CuFeO₃ [C2/m], neutral vacancy on the oxygen sublattice, O-rich by ML-r2SCAN -> formation energy before geometry optimization 2.3 eV
C₉H₈O₄ [P1̄], neutral vacancy on the oxygen sublattice, O-rich by ML-r2SCAN -> formation energy before geometry optimization 6 eV
Ba₃Ga₃NbGe₂O₁₄ [P321], neutral vacancy on the gallium sublattice, Ga-rich by ML-r2SCAN -> formation energy before geometry optimization 11 eV
BaSi(PO₄)₂ [C2/m], neutral vacancy on the barium sublattice, Ba-rich by ML-r2SCAN -> formation energy before geometry optimization 12 eV
Bi₂₄V₂O₄₁ [C2], neutral vacancy on the vanadium sublattice, V-rich by ML-r2SCAN -> formation energy before geometry optimization 17 eV
silver gallium sulfide [I4̄2d], neutral vacancy on the sulfur sublattice, S-rich by ML-r2SCAN -> formation energy before geometry optimization 3.7 eV
CaAlO(BO₃) [Pccn], neutral vacancy on the aluminum sublattice, Al-rich by ML-r2SCAN -> formation energy before geometry optimization 14 eV
Nb₂VSi₂ [P4/mbm], neutral vacancy on the niobium sublattice, Nb-rich by ML-r2SCAN -> formation energy before geometry optimization 3.7 eV
Zn2MoSiN4 [Pca21], neutral Zn vacancy, Zn-rich by ML-r2SCAN -> formation energy before geometry optimization 3.1 eV
Ti₄Mn₂N [Fd3̄m], neutral vacancy on the nitrogen sublattice, N-rich by ML-r2SCAN -> formation energy before geometry optimization 4.6 eV
gallium oxide [Cc], neutral vacancy on the oxygen sublattice, O-rich by ML-r2SCAN -> formation energy before geometry optimization 4.6 eV
Sc₅Al₂Ga₂ [Cmce], neutral vacancy on the aluminum sublattice, Al-rich by ML-r2SCAN -> formation energy before geometry optimization 2.0 eV
W₇TcSi₂ [Pmma], neutral vacancy on the silicon sublattice, Si-rich by ML-r2SCAN -> formation energy before geometry optimization 3.2 eV
MoNiRh₂ [P4/mmm], neutral vacancy on the rhodium sublattice, Rh-rich by ML-r2SCAN -> formation energy before geometry optimization 2.5 eV
zirconium carbide [Fm3̄m], neutral vacancy on the carbon sublattice, C-rich by ML-r2SCAN -> formation energy before geometry optimization 1.7 eV
ZrNi₉Ba₂ [P6₃/mcm], neutral vacancy on the nickel sublattice, Ni-rich by ML-r2SCAN -> formation energy before geometry optimization 0.8 eV
Mg₄Zn₃O₇ [Cmmm], neutral vacancy on the magnesium sublattice, Mg-rich by ML-r2SCAN -> formation energy before geometry optimization 9 eV
Tb₃LaO₆ [R3̄], neutral vacancy on the lanthanum sublattice, La-rich by ML-r2SCAN -> formation energy before geometry optimization 15 eV
Ga2CuB8O16 [P21/c], neutral Cu vacancy, Cu-rich by ML-r2SCAN -> formation energy before geometry optimization 5 eV
Na₂AlGaTe₄ [I4̄2d], neutral vacancy on the sodium sublattice, Na-rich by ML-r2SCAN+rVV10 -> formation energy before geometry optimization 2.4 eV
GeAs₂S₄ [R3m], neutral vacancy on the sulfur sublattice, S-rich by ML-r2SCAN+rVV10 -> formation energy before geometry optimization 1.6 eV
Sr₆MgZr(BO₃)₆ [R3̄], neutral vacancy on the strontium sublattice, Sr-rich by ML-r2SCAN -> formation energy before geometry optimization 11 eV
Ba₂Sr₃InAs₅S₂ [P1̄], neutral vacancy on the sulfur sublattice, S-rich by ML-r2SCAN+rVV10 -> formation energy before geometry optimization 4.7 eV
Ba₂Al₂F₉ [Pnma], neutral vacancy on the barium sublattice, Ba-rich by ML-r2SCAN -> formation energy before geometry optimization 6 eV